Values estimated by a neural network for real and hypothetical materials

ML-r2SCAN+rVV10 run on Rh3Bi2 (C2/m, #12) finished: estimated energy gap = 0.00 eV